Surrogate-model predictions

YB-terminated YB<sub>2</sub>(11−21) (aluminium diboride structure) with a Pt(111) overlayer was studied in surrogate r2SCAN+rVV10 (remark: this method has passed no lab check, and failed one on pairs that react), where its work of separation W<sub>sep</sub> equals 4.55 J m-2.

WC-type ZrTe(10-11) deposited on tetragonal CoPt(101) was studied in surrogate r2SCAN+rVV10, where its work of separation W<sub>sep</sub> equals 3.12 J m-2.